ScGaO$_{3}$ (space group R3c), scandium interstitial (Sc$_{i}$), growth conditions giving the lowest defect formation energy / ML-r2SCAN with HSE06 band edges (remark: further charges may be stable) / energy of defect formation with the Fermi level at the gap centre 2.86 eV
monolayer SnO in contact with Os(0001) / ML-r2SCAN+rVV10 with HSE06 band edges (remark: this method failed a lab check) / n-SBH 1.72 eV
Rb$_{4}$UCr$_{2}$NiO$_{13}$ (space group P3) / ML-r2SCAN meta-GGA / rigidity modulus 14.8 GPa
Tl2NpO2F4 (space group C2/m) / ML-r2SCAN+U / E$_{f}$ -2.71 eV atom⁻¹
Sb (space group R$\bar{3}$m), W as a dilute alloying solute / ML-r2SCAN+rVV10 / solution energy referenced to the solute's elemental chemical potential 3.23 eV
CaHf$_{7}$O$_{15}$ (space group P$\bar{1}$) / ML-r2SCAN meta-GGA / ε$_{elec}$ from r2SCAN 4.32
amorphous In78Ta12P10 oxide / ML-r2SCAN+rVV10 (remark: a learned potential made the glass) / density 6.67 g/cm^3
RuC/ZrO$_{2}$ interface / ML-r2SCAN meta-GGA (remark: a learned potential made the glass) / work of separation with slabs frozen at the interface geometry 1.95 J/m2